ML-r²SCAN predicts that SrCrMnP2 (I-4m2) has a formation energy per atom of -0.88 eV per atom.
ML-HSE06 gives F on O's site in HoTaO4 (C2/c) (remark: further charges may be stable; 4f levels left out) a donor level (+1/0) above Ev of 4.58 eV.
ML-r²SCAN+U gives the (10-10) surface of InSc2AlO6 (P-6m2) an E_surf of 1.21 J m-2.
ML-r²SCAN+rVV10 gives P42/mnm CrO2(100) on P3121 BiPO4(0001) (remark: this method failed a lab check) a work of separation per unit area of 0.77 J m-2.